Provenance: each value below was estimated by a machine-learned model emulating the named method, and none was calculated or measured. Some random noise has been added.

The surrogate r2SCAN value of the segregation energy (minimum dopant energy over interface sites minus its energy within the semiconductor) for interstitial Ni placed at the Mo3Ge-on-Ge(110) interface (remark: an idealized interface) is about -1.7 eV.
Based on surrogate r2SCAN, the segregation energy (final minus initial energy as the dopant leaves the semiconductor interior for the best interface site) for interstitial vanadium where Ni2In3 (relaxed from COD 1538148) meets Si(001) (remark: an idealized interface) is estimated at -1.4 eV.
System: Bi on a host lattice site sitting between the Lu film and the SiGe(110) surface (remark: an idealized interface); functional: surrogate r2SCAN; interface segregation energy (referenced to the dopant inside the semiconductor, negative if the best interface site attracts it): -0.95 eV.
At the surrogate r2SCAN level, the bulk-to-interface segregation energy for an extra Co atom between lattice sites at an interface site in the Mo3Si/Si(110) stack (remark: an idealized interface) is about -2.5 eV.
The short answer is that the surrogate r2SCAN bulk-to-interface segregation energy for the CoSi2 (fluorite type)/SiGe(001) heterointerface hosting a single Li interstitial (remark: an idealized interface) is about -1.1 eV.
Going by surrogate r2SCAN, the interfacial dopant segregation energy for the Ir2Si/Si(111) interface with substitutional Ge on the Si site (remark: an idealized interface) should be about 0.2 eV.
For reference, the surrogate r2SCAN interface segregation energy (referenced to the dopant inside the semiconductor, negative if the best interface site attracts it) for the Fe_i defect at the interface of Mo on Ge(110) (remark: an idealized interface) is -3.6 eV.
